Predictions of a model fitted to DFT for possibly hypothetical materials:

We ran ML-r2SCAN+rVV10 on a film of cubic TlCl(110) on cubic GaN(110) (remark: this method failed a lab check) and found that its work per unit area to separate the interface into two free surfaces is 0.83 J/m^2.
When a film of orthorhombic Nb2C(100) on rhombohedral NaBiO3(0001) is calculated with ML-r2SCAN+rVV10 (remark: this method failed a lab check), the work per unit area to separate the interface into two free surfaces is 5.91 J/m^2.
We ran ML-r2SCAN+rVV10 on a film of cubic LaS(100) on rhombohedral ZnTiO3(0001) (remark: this method failed a lab check) and found that its work per unit area to separate the interface into two free surfaces is 1.48 J/m^2.
When a film of cubic TiNiSn(110) on orthorhombic ThS2(100) is calculated with ML-r2SCAN+rVV10 (remark: this method failed a lab check), the work per unit area to separate the interface into two free surfaces is 1.77 J/m^2.
We ran ML-r2SCAN+rVV10 on Pm-3m SrTiO3(110) on Fm-3m BaSe(100) (remark: this method failed a lab check) and found that its work per unit area to separate the interface into two free surfaces is 0.56 J/m^2.
We ran ML-r2SCAN+rVV10 on a film of cubic TiN(100) on tetragonal Zr3GeO8(001) (remark: this method failed a lab check) and found that its work per unit area to separate the interface into two free surfaces is 1.60 J/m^2.
When a film of orthorhombic Bi2O2S(021) on trigonal SiO2(10-11), lattice match 2 is calculated with ML-r2SCAN+rVV10 (remark: this method failed a lab check), the work per unit area to separate the interface into two free surfaces is 1.93 J/m^2.
When a film of orthorhombic HfSi(110) on trigonal Pr2O2S(0001) is calculated with ML-r2SCAN+rVV10 (remark: this method failed a lab check), the work per unit area to separate the interface into two free surfaces is 1.53 J/m^2.